Neural-network predictions for real and hypothetical materials (not first-principles results).

With ML-RPBE, we obtain for the (001) Na2CdSnS4 surface (space group I-4) a DFT-RPBE OOH adsorption energy of 4.09 eV.

With ML-r2SCAN+rVV10, we obtain for C16H15N2O3P (space group P-1) a formation energy from the elements of -0.21 eV atom⁻¹.

Calculations on Br_Pd in Hg2PdF8 (space group C2/m) (in the growth regime where the defect forms most readily) with ML-r2SCAN with HSE06 band edges (remark: further charges may be stable) yield a formation energy (E_F = E_g/2) of 1.21 eV.

With ML-r2SCAN+rVV10, we obtain for Mg(0001) [P63/mmc]/CaO(100) [Fm-3m] (remark: this method failed a lab check) a W_sep of 0.55 J/m^2.

Calculations on RbBaZrTaO6 (space group Cmcm) with ML-r2SCAN yield a shear elastic modulus of 82 GPa.

Calculations on As vacancy in AlAs (space group F-43m) with ML-HSE06 (remark: further charges may be stable) yield a (0/-) level relative to the valence band maximum of 1.48 eV.

With ML-r2SCAN+rVV10, we obtain for C10H20CuN2O6 (space group P21/c) a m_h of 19.7 m0.

With an ML model of a dielectric-dependent hybrid + SOC, we obtain for the junction between KTaO3 and LaScO3 grown on AgNbO3(001) (remark: this method failed a lab check) a band offset VBM(KTaO3) − VBM(LaScO3) of -0.25 eV.

Calculations on amorphous Zr41Si26H21N12 (density 2.375 g/cm³) with ML-r2SCAN+rVV10 (remark: a learned potential made the glass) yield an E_form of -0.68 eV atom⁻¹.

Calculations on amorphous Al67La17Ti16 oxide with ML-r2SCAN+rVV10 (remark: a learned potential made the glass) yield a Young's modulus (Y) of 125 GPa.

With ML-r2SCAN+rVV10, we obtain for Au(110) [Fm-3m]/GaN(110) [F-43m] (remark: this method failed a lab check) a W_sep of 1.52 J/m^2.

With ML-r2SCAN+rVV10, we obtain for monolayer MoSSe (Se side down) on RhTe2 an unrelaxed work of separation W_sep of 0.32 J/m^2.

Calculations on NaErSe2 (space group R-3m) with ML-r2SCAN, averaged at 300 K, over all directions yield an average hole effective mass of 0.75 m0.

Calculations on amorphous Si50Se40Te10 with ML-r2SCAN with HSE06's shift (remark: a learned potential made the glass; this method failed a lab check) yield an estimated optical gap E_opt from Tauc extrapolation of 1.78 eV.

With ML-HSE06, we obtain for amorphous MgO-doped SiO2 (19 mol% MgO) (remark: a learned potential made the glass) an estimated E_gap (incl. tail states) of 5.69 eV.

With ML-r2SCAN+rVV10, we obtain for Rb2MgAt4 (space group I4/mmm) a formation energy from the elements of -1.25 eV atom⁻¹.

With ML-HSE06 + SOC, we obtain for the junction between In0.75Al0.25As0.9375P0.0625 and In0.5625Ga0.4375As0.3125Sb0.6875 grown on InAs0.4375P0.5625(001) (remark: this method failed a lab check) a band offset VBM(In0.75Al0.25As0.9375P0.0625) − VBM(In0.5625Ga0.4375As0.3125Sb0.6875) of -0.83 eV.

Calculations on the (112) surface of Ba5AgAu4 (space group P4/mmm) with ML-PBEsol yield a workfunction of 2.42 eV.

Calculations on Ag5InF8 (space group I-4) with ML-r2SCAN yield a m_h of 9.0 m0.

Calculations on Y15Lu4Pd3Ru3 (space group P4/mmm) with ML-PBEsol yield a bulk modulus K of 58 GPa.

With ML-r2SCAN and r2SCAN+rVV10, we obtain for AgBiP2S8 (space group P-1) an electronic dielectric constant of 7.45.

Calculations on Na2MgBr4 (space group Pbam) with ML-r2SCAN yield a m_h of 2.26 m0.

With ML-r2SCAN+rVV10, we obtain for monolayer ZrS3 on RuAl(110) an unrelaxed work of separation W_sep of 3.34 J/m^2.

Calculations on ErSb(100) [Fm-3m]/SiO2(001) [I-42d] with ML-r2SCAN+rVV10 (remark: this method failed a lab check) yield a W_sep of 1.58 J/m^2.

Calculations on a RuO2(110) contact to monolayer MoSi2N4 with ML-r2SCAN+rVV10 yield an unrelaxed work of separation W_sep of 0.39 J/m^2.

With ML-r2SCAN with HSE06's shift, we obtain for amorphous Ge27Se60Sn13 (remark: a learned potential made the glass; this method failed a lab check) an estimated optical gap E_opt from Tauc extrapolation of 1.21 eV.

With an ML model of a dielectric-dependent hybrid + SOC, we obtain for β-AlIn0.5Ga0.5O3/β-Al1.5In0.25Ga0.25O3 on β-AlIn0.5Ga0.5O3(−201) (remark: this method failed a lab check) a band offset VBM(β-AlIn0.5Ga0.5O3) − VBM(β-Al1.5In0.25Ga0.25O3) of 0.39 eV.

With ML-r2SCAN, we obtain for Zn3GeBi4N4O4 (space group P1) an electronic dielectric constant of 8.2.

Calculations on R-3 CaMgC2O6(10-14) on C2/m ZnV2O6(10-1), fit 2 with ML-r2SCAN+rVV10 (remark: this method failed a lab check) yield a W_sep of 0.74 J/m^2.

With ML-r2SCAN, we obtain for NbOI2Cl (space group C2/m) a m_h of 1.25 m0.

With ML-r2SCAN+rVV10 with HSE06 band edges, we obtain for Ru(0001) in contact with pseudobrookite-structured Ta3N5(011) an electron injection barrier of 0.35 eV.

Calculations on the (321) Ta6AlCa surface (space group Pm-3) with ML-PBEsol yield a workfunction of 3.46 eV.